Approximate values from a learned model for known or invented materials.

Calculations on amorphous Se64Si32Ti4 oxide with ML-r2SCAN+rVV10 (remark: a learned potential made the glass) yield a formation energy per atom of -1.72 eV per atom.

Calculations on Ta2WAu3 [I4_1/amd] with ML-r2SCAN, quasi-harmonic to first order yield a mean linear thermal expansion coefficient at 300 K from r2SCAN of 8.8 ×10⁻⁶ K⁻¹.

With ML-DFT (r2SCAN), we obtain for amorphous Se81Ta19 oxide (remark: a learned potential made the glass) a predicted band gap E_g including band-tail states of 3.03 eV.

Calculations on V2BrClF4 (001) [P2_1/m] (from the bulk band edges) with ML-r2SCAN+U yield an ionization potential of 7.04 eV.